ML-r2SCAN meta-GGA gives HgAl$_4$As$_4$S in No. 160 a static dielectric constant κ of 11.6.

ML-r2SCAN and r2SCAN+rVV10 gives HfGeSe3O9 in R-3 a static dielectric constant κ of 10.4.

ML-r2SCAN meta-GGA predicts that Rb6Ba4Li3As3C4O24 in Cmc21 has a static dielectric constant κ of 8.7.

ML-r2SCAN+U and HSE06 gives HfTh$_{11}$V$_3$ZnO$_{33}$ in No. 4 a static dielectric constant κ of 23.1.

ML-HSEsol predicts that Ca2HfS4 in Pbam has a static dielectric constant κ of 29.0.

ML-r2SCAN+rVV10 predicts that In$_4$BaSe$_7$ in No. 31 has a static dielectric constant κ of 12.8.

ML-r2SCAN+U+rVV10 and HSE06 gives Tl$_2$Ni(H$_2$V$_2$O$_7$)$_2$·2H$_2$O in No. 2 a static dielectric constant κ of 9.8.

ML-r2SCAN meta-GGA gives Ag2MnF6 in P63mc a static dielectric constant κ of 7.9.

ML-r2SCAN+U and HSE06 gives InMoO4 in P21/c a static dielectric constant κ of 27.7.

ML-r2SCAN, with HSE06's ε∞ gives Ag2CrO4 in Fd-3m a static dielectric constant κ of 11.2.

ML-r2SCAN and HSE06 gives weberite-type Gd$_3$NbO$_7$ in No. 63 a static dielectric constant κ of 52.0.

ML-r2SCAN+U and HSE06 gives MnS$_6$O$_{13}$ in No. 148 a static dielectric constant κ of 5.82.

ML-r2SCAN and HSE06 predicts that CsYbHf$_2$O$_6$ in No. 218 has a static dielectric constant κ of 19.6.

ML-r2SCANh predicts that Sr$_5$Ta$_2$O$_{10}$ in No. 4 has a static dielectric constant κ of 16.8.

ML-r2SCAN meta-GGA predicts that KNa$_3$Y$_4$Mg$_2$Se$_{10}$ in No. 166 has a static dielectric constant κ of 12.9.

ML-r2SCAN meta-GGA predicts that Mg$_3$PtO$_2$(InO$_3$)$_2$ in No. 12 has a static dielectric constant κ of 9.1.